Surrogate-model predictions

{"compound": "body-centered cubic K(110)/monoclinic Sr2B2O5(001)", "method": "ML-estimated r2SCAN+rVV10", "remark": "this method failed a lab check: work of separation", "work of separation per unit area [J m-2]": 0.33}
{"compound": "hexagonal Nb3Te4(10-10)/half-Heusler NbFeSb(110)", "method": "ML-estimated r2SCAN+rVV10", "remark": "this method failed a lab check: work of separation", "work of separation per unit area [J m-2]": 1.63}
{"compound": "cubic LaS(100)/CuAu-type NbIr(100)", "method": "ML-estimated r2SCAN+rVV10", "work of separation per unit area [J m-2]": 2.43}
{"compound": "CaO(110)–Os(0001) interface", "method": "ML-estimated r2SCAN+rVV10", "remark": "this method failed a lab check: a work of adhesion's change between two substrates", "interface separation energy [J m-2]": 1.55}